# Properties predicted by machine learning (not first-principles results)

NaGaW2O8 (P2/c) by ML-r²SCAN+rVV10 → compression modulus 117 GPa
SrWO4 (P2/c), (0 1 0) surface by ML-r²SCAN+U → ionization energy 7.45 eV